Surrogate-model predictions

NbSi2 (0001) (P6_222) grown on FeP2 (010) (Pnnm) / surrogate r2SCAN+rVV10 (remark: this method failed a lab check: work of separation) / separation work 2.68 J m-2
SrMg2As2 (0001) (P-3m1) grown on MoSe2 (0001) (P6_3/mmc) / surrogate r2SCAN+rVV10 / separation work 0.44 J m-2
Pm-3m Ca3BiN(100) on P4/nmm LiOH(001) / surrogate r2SCAN+rVV10 / separation work 1.12 J m-2
ZrN (100) (Fm-3m) grown on ZrRh3 (110) (Pm-3m) / surrogate r2SCAN+rVV10 / separation work 3.29 J m-2
P42/mnm IrO2(110) on Im-3m Ir3Ge7(100) / surrogate r2SCAN+rVV10 / separation work 2.6 J m-2
Ag3Sn (001) (Pmmn) grown on WC (10-10) (P-6m2) / surrogate r2SCAN+rVV10 / separation work 1.87 J m-2
Rh (111) (Fm-3m) grown on Bi (01-15) (R-3m) / surrogate r2SCAN+rVV10 / separation work 2.15 J m-2
Zr (10-11) (P6_3/mmc) grown on MgV2O6 (001) (C2/m) / surrogate r2SCAN+rVV10 (remark: this method failed a lab check: work of separation) / separation work 3.5 J m-2
R-3c Ti2O3(11-20) on P-6m2 MoP(10-11) / surrogate r2SCAN+rVV10 / separation work 2.18 J m-2
P4/nmm PaAs2(001) on R-3m NaHoS2(10-14) / surrogate r2SCAN+rVV10 (remark: this method failed a lab check: work of separation) / separation work 1.06 J m-2
HoRh (110) (Pm-3m) grown on Mo5Si3 (110) (I4/mcm) / surrogate r2SCAN+rVV10 / separation work 3.47 J m-2
RuAl (100) (Pm-3m) grown on AlN (11-20) (P6_3mc) / surrogate r2SCAN+rVV10 (remark: this method failed a lab check: work of separation) / separation work 2.99 J m-2
P-6m2 MoP(10-11) on Cmcm HfSi2(021) / surrogate r2SCAN+rVV10 / separation work 3.03 J m-2
HfRu (100) (Pm-3m) grown on PtSb (10-10) (P6_3/mmc) / surrogate r2SCAN+rVV10 / separation work 3.37 J m-2
CoSn2 (110) (I4/mcm) grown on Bi2MoO6 (110) (Pca2_1) / surrogate r2SCAN+rVV10 (remark: this method failed a lab check: work of separation) / separation work 0.76 J m-2
PdAs2 (110) (Pa-3) grown on TiPtGe (100) (F-43m) / surrogate r2SCAN+rVV10 (remark: this method failed a lab check: work of separation) / separation work 2.16 J m-2
Co (111) (Fm-3m) grown on BiI3 (0001) (R-3) / surrogate r2SCAN+rVV10 (remark: this method failed a lab check: work of separation) / separation work 0.96 J m-2
Co(0001) on IrO2(110) (rutile structure) / surrogate r2SCAN+rVV10 (remark: this method has passed no lab check, and failed one on pairs that react) / ideal work of separation (W_sep) 2.96 J m-2
TiAl (101) (P4/mmm) grown on YCu5 (10-10) (P6/mmm) / surrogate r2SCAN+rVV10 / separation work 3 J m-2
Fm-3m LaS(100) on Fm-3m Pb(100) / surrogate r2SCAN+rVV10 / separation work 0.95 J m-2
P6/mmm LaGa2(0001) on Im-3m W(100) / surrogate r2SCAN+rVV10 / separation work 3.98 J m-2
Cu (110) (Fm-3m) grown on Li2Te (111) (Fm-3m) / surrogate r2SCAN+rVV10 (remark: this method failed a lab check: work of separation) / separation work 0.93 J m-2
Tc (10-11) (P6_3/mmc) grown on Ta (110) (Im-3m) / surrogate r2SCAN+rVV10 / separation work 5.79 J m-2
NbN (10-11) (P-6m2) grown on Ni5Ge3 (110) (C2) / surrogate r2SCAN+rVV10 / separation work 3.46 J m-2